According to ML-DFT-r2SCAN, Hf(SeO3)2 (hafnium(IV) selenite) [P2_1/c, monoclinic] has an electron effective mass m* of 1.29 m_e. According to ML-r2SCAN+rVV10, P9H12N2O4 [P21] has an electron effective mass m* of 6.0 m_e. At the ML-DFT-r2SCAN level, Pb5(AsO4)3Cl [P-1, triclinic] shows an electron effective mass m* of 0.79 m_e. According to ML-r2SCAN+rVV10, CsScP2Se4S3 [C2] has an electron effective mass m* of 0.94 m_e. According to ML-DFT-r2SCAN, KH4C2PO6 [P2_1, monoclinic] has an electron effective mass m* of 9.7 m_e. At the ML-r2SCAN+rVV10 level, Cs3LiPa2Be2Te8 [R3m, rhombohedral] shows an electron effective mass m* of 10.7 m_e. At the ML-r2SCAN+rVV10 level, AuBaInTe3 [Cm, monoclinic] shows an electron effective mass m* of 0.217 m_e. According to ML-r2SCAN+rVV10, Sr3LaP3 [R3c, rhombohedral] has an electron effective mass m* of 0.83 m_e. According to ML-r2SCAN+rVV10, Sr3CaTe4 [Cmmm, orthorhombic] has an electron effective mass m* of 0.36 m_e. According to ML-DFT-r2SCAN, NaYTe4O10 [P4_2/nbc, tetragonal] has an electron effective mass m* of 1.28 m_e. According to ML-DFT-r2SCAN, Rb3OsO4 [I4/mmm] has an electron effective mass m* of 7.6 m_e. At the ML-r2SCAN+rVV10 level, Na3Tl3MgCl8 [Pm-3] shows an electron effective mass m* of 0.68 m_e. According to ML-HSE06 with spin-orbit coupling where it matters, over all directions, Mg2TePo [R3m, rhombohedral] has an electron effective mass m* of 0.165 m_e. At the ML-r2SCAN+rVV10 level, DyCrO3 [Pnma] shows an electron effective mass m* of 1.35 m_e. According to ML-r2SCAN+rVV10, C13H13ClN2O [P-1, triclinic] has an electron effective mass m* of 6.0 m_e. According to ML-r2SCAN+rVV10, CsRbTaMnTl2Se6 [I-42m, tetragonal] has an electron effective mass m* of 2.67 m_e. According to ML-r2SCAN+U+rVV10, NaUICl4 [C2/m, monoclinic] has an electron effective mass m* of 18.5 m_e. At the ML-r2SCAN+rVV10 level, ZnGeOF2 [C2/m, monoclinic] shows an electron effective mass m* of 0.84 m_e. At the ML-r2SCAN+rVV10 level, PdSO3 (palladium(II) sulfite) [P2_1/m, monoclinic] shows an electron effective mass m* of 2.23 m_e. According to ML-r2SCAN+rVV10, MgAlNOF6 [Ima2, orthorhombic] has an electron effective mass m* of 13.5 m_e. At the ML-r2SCAN+rVV10 level, Mg2Zn4Ge3S12 [P2_1/m, monoclinic] shows an electron effective mass m* of 0.49 m_e. At the ML-DFT-r2SCAN level, MgSnF6 (magnesium hexafluorostannate) [C222, orthorhombic] shows an electron effective mass m* of 0.66 m_e. At the ML-DFT-r2SCAN level, YVO4 (yttrium vanadate) [P4/nbm, tetragonal] shows an electron effective mass m* of 1.55 m_e. According to ML-r2SCAN+U, Mg30Cu2TeMoO36 [Cmmm, orthorhombic] has an electron effective mass m* of 5.8 m_e.